# Output of a DFT surrogate for known or invented materials

compound; functional; remark; Young's modulus [GPa]
Ca50Fe29Ni21 metallic glass; ML-DFT (r2SCAN); "a learned potential made the glass; the modulus is about 15% above a fully relaxed glass's"; 32.1
a-ZnO-TiO2-In2O3-Ga2O3 (28.2 mol% TiO2, 13.5 mol% In2O3 and 9.2 mol% Ga2O3, balance ZnO); ML-r2SCAN+rVV10; a learned potential made the glass; 104
amorphous Ge69Co18Y13 oxynitride with 67% N; ML-r2SCAN+rVV10; a learned potential made the glass; 121
a-As39Ga23Se26Te12; ML-r2SCAN+rVV10; a learned potential made the glass; 30.6
amorphous Sb52S28Te20; ML-r2SCAN+rVV10; a learned potential made the glass; 22.7
a-S32Sb27Se41; ML-r2SCAN+rVV10; a learned potential made the glass; 18.1
a-As13Ge55S15Se17; ML-r2SCAN+rVV10; a learned potential made the glass; 45.2
a-As22Se47Si31; ML-r2SCAN+rVV10; a learned potential made the glass; 18.6